* NaHF2 (01-12) grown on Au2O3 (110): ML-r2SCAN+rVV10 (remark: this method failed a lab check) work of separation per unit area 0.8 J m⁻²
* Ca2Zn3Si (Fmmm): ML-r2SCAN meta-GGA predicted bandgap 0.0 eV